## Cu(001) on ZnTiO3(0001) (ilmenite structure)
ML-r²SCAN+rVV10 results
remark: this method failed a lab check
W$_{sep}$: 1.19 J m⁻²